Within ML-r2SCAN meta-GGA, VRh4Ga3 [I4/mcm, tetragonal] is found to have a predicted band gap of 0.0 eV. Ca4AlGa3Ge6 [P-43m, cubic] was studied in ML-r2SCAN meta-GGA, where its predicted band gap equals 0.0 eV. Within ML-DFT (PBEsol), Ho9La6Mg4Ag20Au6Te15 [P4/mmm] (remark: 4f levels left out) is found to have a predicted band gap of 0.0 eV. Cu2YSe3 [C2/m, monoclinic] was studied in ML-r2SCAN meta-GGA, where its predicted band gap equals 0.0 eV. Ta2PbC [P63/mmc] was studied in ML-r2SCAN meta-GGA, where its predicted band gap equals 0.0 eV. Sc6CuTi3 [P-4m2, tetragonal] was studied in ML-r2SCAN meta-GGA, where its predicted band gap equals 0.0 eV. Within ML-r2SCAN meta-GGA, LaPt2Ni9 [P6/mmm, hexagonal] is found to have a predicted band gap of 0.0 eV. Ba2ScLaTe6 [Fm-3m, cubic] was studied in ML-r2SCAN+rVV10, where its predicted band gap equals 0.0 eV. Within ML-r2SCAN meta-GGA, Hf4Ta3Mo4Ru [P4/mmm, tetragonal] is found to have a predicted band gap of 0.0 eV. Within ML-r2SCAN meta-GGA, La2RhPt [Amm2, orthorhombic] is found to have a predicted band gap of 0.0 eV. Within ML-r2SCAN meta-GGA, Ca2MgIr4Y3 [P-4m2, tetragonal] is found to have a predicted band gap of 0.0 eV. KSc6Zr2N9 [P6_3/mmc, hexagonal] was studied in ML-r2SCANh, where its predicted band gap equals 1.5 eV. RbPbMoCl6 [P1] was studied in ML-r2SCAN+U, where its predicted band gap equals 3.2 eV. Within ML-r2SCAN meta-GGA, BMo6CN10 [Cm, monoclinic] is found to have a predicted band gap of 0.0 eV. Within ML-r2SCAN+rVV10, RbKGeS3 [C2/m, monoclinic] is found to have a predicted band gap of 2.6 eV. Within ML-r2SCAN+rVV10, Ra2Hf2As2O11 [Pm] is found to have a predicted band gap of 4.1 eV.